Predictions of a model fitted to DFT for real and hypothetical materials

ML-r²SCAN+rVV10 gives the tetragonal InGaAs2(112) [zincblende (110)]/chalcopyrite-type CuPN2(110) interface (remark: this method failed a lab check) an interfacial work of separation of 1.11 J m⁻².
ML-r²SCAN+rVV10 predicts that P-3m1 TiS2(0001) on P4/mmm TiAlN2(001) [rock salt (100)] (remark: this method failed a lab check) has an interfacial work of separation of 1.97 J m⁻².
ML-r²SCAN+rVV10 gives the tetragonal BaCu2O2(100)/hexagonal BN(0001) interface (remark: this method failed a lab check) an interfacial work of separation of 0.40 J m⁻².
ML-r²SCAN+rVV10 gives Pm-3m SrHg(110) on Pm-3m SrTiO3(100) (remark: this method failed a lab check) an interfacial work of separation of 1.75 J m⁻².
ML-r²SCAN+rVV10 predicts that the hexagonal MoTe2(0001)/orthorhombic BaSiO3(001) interface (remark: this method failed a lab check) has an interfacial work of separation of 0.31 J m⁻².
ML-r²SCAN+rVV10 gives the hexagonal GaN(0001)B/hexagonal GaS(0001) interface (remark: this method failed a lab check) an interfacial work of separation of 0.44 J m⁻².
ML-r²SCAN+rVV10 gives Fm-3m Pt(111) on R3m InSe(0001) (remark: this method failed a lab check) an interfacial work of separation of 0.93 J m⁻².
ML-r²SCAN+rVV10 gives the cubic BaO(100)/tetragonal Bi2O2Se(112) interface, coincidence cell 2 (remark: this method failed a lab check) an interfacial work of separation of 0.81 J m⁻².